{"formula": "ZnS₀.₃₁₂₅Se₀.₁₈₇₅Te₀.₅/ZnTe₀.₃₁₂₅Se₀.₆₈₇₅ heterostructure on AlAs₀.₇₅P₀.₂₅(001)", "xc": "ML-HSE06+SOC", "remark": "this method failed a lab check", "barrier height for electrons going from ZnS₀.₃₁₂₅Se₀.₁₈₇₅Te₀.₅ to ZnSe₀.₆₈₇₅Te₀.₃₁₂₅ [eV]": -0.18}
{"formula": "amorphous Fe87B7Si6", "xc": "ML-DFT (r2SCAN)", "remark": "a learned potential made the glass; the modulus is about 15% above a fully relaxed glass's", "tensile modulus [GPa]": 153}
{"formula": "bilayer ScAgAu2Se6", "xc": "ML-r2SCAN+rVV10", "remark": "this method failed a lab check", "work of separation W_sep [J/m^2]": 0.347}
{"formula": "BeZnAg₉SnPoAs₈", "sg": "Pm", "xc": "ML-r2SCAN+rVV10", "Drude plasma energy ħΩ_p [eV]": 2.77}
{"formula": "AgMg (110)/ZnO (11−20)", "xc": "ML-r2SCAN+rVV10 with HSE06 band edges", "electron barrier height [eV]": -0.05}
{"formula": "SrCaZnBi2", "sg": "Cmc21", "xc": "ML-r2SCAN+rVV10", "hole effective mass mp* [mₑ]": 0.216}
{"formula": "TiC (100)/1L WSSe (Se side down) junction", "xc": "ML-r2SCAN+rVV10 with HSE06 band edges", "remark": "this method failed a lab check", "electron barrier height [eV]": 1.20}
{"formula": "MgHgGe2As4", "sg": "I-4", "case": "Ti on Ge's site", "xc": "an ML model of the study of a defect (r2SCAN, against HSE06's band edges)", "remark": "further charges may be stable", "energy of formation of the defect with the Fermi energy at the gap centre, in the growth limit that favours it [eV]": 1.39}